# ML estimates for known or invented materials (not simulated directly)

- CdMnS₂ in No. 156: ML-r2SCAN predicted bandgap 1.90 eV
- solid solution of palladium in molybdenum at a temperature of 500 K: ML-r2SCAN intergranular segregation free energy -1.19 eV
- Ba2CuAg3Sn4 in C2/m: ML-r2SCAN ΔHf -0.38 eV per atom
- BaHfF6 in C2/c: ML-r2SCAN+rVV10 electron band mass 4.0 m_e
- Zr in P6/mmm, dilute Pd solute: ML-r2SCAN E_sol relative to the pure solute element -0.56 eV
- Sr₄Nb₂O₉ in No. 8: ML-r2SCAN+U (remark: without LO-TO splitting) ω_max(Γ) 819 cm^-1
- BaY₇Sc₁₂Ni₈ in No. 143: ML-r2SCAN ΔHf -0.21 eV per atom
- NiRuRhPt in No. 119, (100)-oriented surface: ML-r2SCAN workfunction 4.82 eV
- glassy (CaO)₀.₄₄₇(SiO₂)₀.₃₇₆(B₂O₃)₀.₁₇₆: ML-r2SCAN (remark: a learned potential made the glass) static dielectric constant 7.5
- Ba2InGaO5 in Imma, Mg on In's site: ML-r2SCAN with HSE06 band edges (remark: further charges may be stable) ε(−1/0) − Ev 0.47 eV
- SrMg₂Ti₂Cu₂Au₄ in No. 11: ML-r2SCAN intraband plasma frequency 2.70 eV
- bilayer MoO₃: ML-r2SCAN+rVV10 (remark: this method failed a lab check) energy per unit area required to separate the layers 0.381 J/m^2
- MgZn₂TeSe₂ in No. 119: ML-HSE06 predicted bandgap 2.44 eV
- Pt(111)/anatase-structured TiO₂(001) interface: ML-r2SCAN+rVV10 with HSE06 band edges electron barrier height 0.76 eV
- amorphous Sn43S31Se26: ML-r2SCAN with HSE06's shift (remark: a learned potential made the glass; this method failed a lab check) predicted Tauc gap 1.13 eV
- Mg₂Be₄AlBP₄N₂ in No. 160: ML-HSEsol ΔHf -0.73 eV per atom
- amorphous C40H46Hf10O4 at 2.197 g/cm³: ML-r2SCAN+rVV10 (remark: a learned potential made the glass) formation energy per atom -0.21 eV per atom
- amorphous SiO₂/HfO₂ stack with an oxide layer whose cations are 50% gadolinium and 50% niobium: ML-r2SCAN (remark: a learned potential made the glass; this method failed a lab check; the HfO2 is largely crystalline) threshold-voltage change (ΔVTH) -0.208 V
- ZnAl₂GeAs₄ in No. 82, hydrogen interstitial: an ML model of the study of a defect (r2SCAN+rVV10, against HSE06's band edges) (remark: further charges may be stable) energy of formation of the defect with the Fermi energy at the gap centre, in the growth limit that favours it 1.92 eV
- Zn₂Sn₂Sb₃As in No. 5, silicon substitutional on zinc: an ML model of the study of a defect (r2SCAN+rVV10, against HSE06's band edges) (remark: further charges may be stable) energy of formation of the defect with the Fermi energy at the gap centre, in the growth limit that favours it 1.50 eV
- paralaurionite (Pb(OH)Cl), nitrogen substitutional on oxygen: ML-r2SCAN+rVV10 with HSE06 band edges (remark: further charges may be stable) ε(0/+1) − Ev 1.05 eV
- glassy Ge₃₈Si₁₃Te₂₅Se₂₄: ML-r2SCAN+D3 (remark: a learned potential made the glass) formation energy per atom -0.03 eV per atom
- K₂RaMnV₂O₈ in No. 164: ML-r2SCAN+U (remark: without LO-TO splitting) ω_max(Γ) 921 cm^-1
- diamond(110) with a ScNi₅ overlayer: ML-r2SCAN with HSE06 band edges (remark: this method failed a lab check) electron barrier height 4.21 eV